Rough figures, taken from calculations and perturbed at random

Formula	Symmetry	System	Theory	Remark	Result
rock salt MgO	-	boron-vacancy pair (B$_{Mg}$–Va$_{Mg}$)	approximate HSE06	-	trap level E$_{t}$ − E$_{v}$ (+/0) 0.53 eV
beta-Si3N4	P63/m	C on N's site next to Mg on Si's site	approximate HSE06	C_N–Mg_Si can rearrange into a lower defect	trap level E$_{t}$ − E$_{v}$ (2−/3−) 3.47 eV
monoclinic ZrO2	P21/c	F on O's site next to N on O's site	approximate HSE06	-	trap level E$_{t}$ − E$_{v}$ (3+/0) 1.68 eV
α-Al$_{2}$O$_{3}$	R$\bar{3}$c, no. 167	carbon-chlorine pair (C$_{Al}$–Cl$_{O}$)	approximate HSE06	a lower state of C_Al–Cl_O(+3) may be missing; C_Al–Cl_O can rearrange into a lower defect	trap level E$_{t}$ − E$_{v}$ (3+/2+) 0.66 eV
alpha-quartz SiO$_{2}$	P3$_{2}$21, no. 154	nitrogen-lithium pair (N$_{O}$–Li$_{i}$)	approximate HSE06	the host may rearrange around N_O–Li_i(-2); some electrons of N_O–Li_i(-2) may be the host's own	trap level E$_{t}$ − E$_{v}$ (0/2−) 7.39 eV
quartz-type GeO$_{2}$	-	phosphorus-yttrium pair (P$_{Ge}$–Y$_{Ge}$)	approximate HSE06	-	trap level E$_{t}$ − E$_{v}$ (+/0) 1.51 eV
β-Ga$_{2}$O$_{3}$	-	carbon-indium pair (C$_{O}$–In$_{Ga}$)	approximate HSE06	-	trap level E$_{t}$ − E$_{v}$ (0/−) 3.69 eV
cubic InP	F$\bar{4}$3m, no. 216	tin-vacancy pair (Sn$_{In}$–Va$_{In}$)	approximate HSE06	Sn_In–v_In can rearrange into a lower defect	trap level E$_{t}$ − E$_{v}$ (−/2−) 0.48 eV
zinc blende Si$_{0.5}$Ge$_{0.5}$	F$\bar{4}$3m, no. 216	vacancy-hydrogen pair (Va$_{Si}$–H$_{i}$), modeled as an ordered alloy	approximate HSE06	-	trap level E$_{t}$ − E$_{v}$ (−/2−) 1.04 eV
wurtzite ZnO	P6$_{3}$mc, no. 186	silver-vacancy pair (Ag$_{Zn}$–Va$_{O}$)	approximate HSE06	-	trap level E$_{t}$ − E$_{v}$ (+/−) 1.43 eV
monoclinic HfO$_{2}$	-	strontium-copper pair (Sr$_{Hf}$–Cu$_{i}$)	approximate HSE06	-	trap level E$_{t}$ − E$_{v}$ (2+/+) 0.06 eV
wurtzite AlN	P63mc	Sc on Al's site next to interstitial N	approximate HSE06	-	trap level E$_{t}$ − E$_{v}$ (+/0) 1.38 eV
zinc blende ZnSe	-	vacant zinc site (Va$_{Zn}$)	approximate HSE06	-	trap level E$_{t}$ − E$_{v}$ (0/−) 1.06 eV
alpha-SnO	-	potassium-vacancy pair (K$_{Sn}$–Va$_{Sn}$)	approximate HSE06	the host may rearrange around K_Sn–v_Sn(-1); at or just beyond a band edge in HSE06	trap level E$_{t}$ − E$_{v}$ (−/3−) 0.46 eV
4H-SiC	P63mc	N on C's site next to interstitial F	approximate HSE06	-	trap level E$_{t}$ − E$_{v}$ (2+/0) 0.05 eV
InGaZnO$_{4}$	P2/m, no. 10	lithium-vacancy pair (Li$_{Zn}$–Va$_{Ga}$), modeled as an ordered alloy	approximate HSE06	Li_Zn–v_Ga(0) can rearrange into a lower defect; the host may rearrange around Li_Zn–v_Ga(-1); Li_Zn–v_Ga can rearrange into a lower defect	trap level E$_{t}$ − E$_{v}$ (0/−) 1.95 eV
wurtzite GaN	P63mc	interstitial N	approximate HSE06	-	trap level E$_{t}$ − E$_{v}$ (0/−) 3.14 eV
diamond cubic Si	Fd$\bar{3}$m, no. 227	platinum-antimony pair (Pt$_{Si}$–Sb$_{Si}$)	approximate HSE06	-	trap level E$_{t}$ − E$_{v}$ (0/−) 0.84 eV
cubic AlAs	-	silicon-vacancy pair (Si$_{Al}$–Va$_{Al}$)	approximate HSE06	Si_Al–v_Al can rearrange into a lower defect	trap level E$_{t}$ − E$_{v}$ (+/0) 0.57 eV
tetragonal SrTiO$_{3}$	-	iron-vacancy pair (Fe$_{Ti}$–Va$_{O}$)	approximate HSE06	sensitive to the host's soft mode; the perfect host can distort, which the reference lacks	trap level E$_{t}$ − E$_{v}$ (+/0) 2.7 eV
2H-MoS$_{2}$	-	carbon-fluorine pair (C$_{S}$–F$_{S}$)	approximate HSE06	at or just beyond a band edge in HSE06	trap level E$_{t}$ − E$_{v}$ (2−/3−) 1.28 eV
HfZrO4	Pc	Si on Hf's site next to interstitial O, an ordered alloy	approximate HSE06	some electrons of Si_Hf–O_i(-4) may be the host's own; Si_Hf–O_i(-4) may not be converged	trap level E$_{t}$ − E$_{v}$ (2−/4−) 5.13 eV
anatase (TiO$_{2}$)	-	vacancy-hydrogen pair (Va$_{Ti}$–H$_{i}$)	approximate HSE06	the host may rearrange around v_Ti–H_i(+1)	trap level E$_{t}$ − E$_{v}$ (+/3−) 1.99 eV
cubic Y2O3	Ia-3	Zr on Y's site next to a vacancy of Y	approximate HSE06	the host may rearrange around Zr_Y–v_Y(+2); the host may rearrange around Zr_Y–v_Y(+1)	trap level E$_{t}$ − E$_{v}$ (2+/+) 0.64 eV
BN	F$\bar{4}$3m, no. 216	sulfur-silicon pair (S$_{N}$–Si$_{B}$)	approximate HSE06	-	trap level E$_{t}$ − E$_{v}$ (+/0) 4.93 eV
diamond (C)	-	beryllium–vacancy pair (Be$_{C}$–Va$_{C}$)	approximate HSE06	Be_C–v_C(-3) may not be converged	trap level E$_{t}$ − E$_{v}$ (2−/3−) 4.39 eV
zircon-type HfSiO$_{4}$	-	titanium-yttrium pair (Ti$_{Hf}$–Y$_{Hf}$)	approximate HSE06	-	trap level E$_{t}$ − E$_{v}$ (2−/3−) 6.78 eV
zinc blende ZnS	F$\bar{4}$3m, no. 216	zinc divacancy (Va$_{Zn}$–Va$_{Zn}$)	approximate HSE06	v_Zn–v_Zn can rearrange into a lower defect	trap level E$_{t}$ − E$_{v}$ (2−/3−) 1.84 eV